Estimates, from a fitted model

# ML-estimated dielectric constant
K5SiSbO7: 8
SrHf5O3NH6S4: 16
Ag2PtBr4: 9
AgFe(SiO3)2: 10
K4Ta2Cr3Mo2O22: 10
cubic Pb0.82Sn0.18Se (space group Fm-3m): 280
Sr2As2S7: 10
Sr3CaTa2O9: 26